Learned estimates of DFT results for known or invented materials:

With ML-DFT (r2SCAN), we obtain for CuO4Se (space group P-1, triclinic) an estimated bandgap energy of 1.4 eV. With ML-DFT (r2SCAN), we obtain for CuLa3N3O2 (space group Pnma, orthorhombic) an estimated bandgap energy of 0.0 eV. With ML-r²SCAN+U, we obtain for CoO8Pb2Si2Zn (space group P3, trigonal) an estimated bandgap energy of 3.2 eV. Calculations on BaO10Si2Sn2Sr (space group P1, triclinic) with ML-r²SCAN+rVV10 yield an estimated bandgap energy of 3.6 eV. With ML-DFT (r2SCAN), we obtain for Co4Sn (space group I4/m, tetragonal) an estimated bandgap energy of 0.0 eV. With ML-DFT (r2SCAN), we obtain for Na2CaBi2 (space group P-3m1) an estimated bandgap energy of 0.0 eV. Calculations on AlAmAu4Se7Y4 (space group P1, triclinic) with ML-DFT (r2SCAN) yield an estimated bandgap energy of 0.1 eV. With ML-DFT (r2SCAN), we obtain for Ba2LaNbO6 (space group C2/m, monoclinic) an estimated bandgap energy of 3.6 eV.